## glassy Sc0.85Ni0.15 (density 2.255 g/cm³)
ML-r²SCAN+rVV10 results
remark: a learned potential made the glass
energy of formation: 0.03 eV atom⁻¹

## R-3c GaF3(10-14) on F-43m AlP(110)
ML-r²SCAN+rVV10 with HSE06 band edges results
valence band offset Ev(GaF3) − Ev(AlP): -5.53 eV

## monoclinic Sr3MgCd3HgF16 (space group Cm, monoclinic), at a temperature of 300 K
ML-r²SCAN+U results
lattice thermal conductivity without isotope scattering: 1.44 W/m-K

## orthorhombic Ba4LiAuO6 (space group Cmcm, orthorhombic), yttrium substitutional on barium
ML-r²SCAN with HSE06 band edges results
remark: further charges may be stable
acceptor ionization energy (0/-): 2.69 eV

## (110) monoclinic MnFeSi2O6 surface (space group C2/c, monoclinic), from the bulk band edges
ML-DFT-HSE06 results
IP: 6.47 eV

## hexagonal ZrMn3Ag2 (space group P6/mmm, hexagonal), neutral vacancy on the manganese sublattice, Mn-rich conditions
ML-DFT-r2SCAN results
formation enthalpy: 1.19 eV

## (100) cubic CoNiGa2 surface (space group Fm-3m, cubic)
ML-DFT-r2SCAN results
specific surface energy: 1.99 J/m²

## amorphous Hf0.9Sc0.1O1.95 on monolayer WSe2
ML-r²SCAN with hybrid band edges results
remark: a learned potential made the glass; this method failed a lab check
conduction band offset (Hf0.9Sc0.1O1.95 minus WSe2): 1.58 eV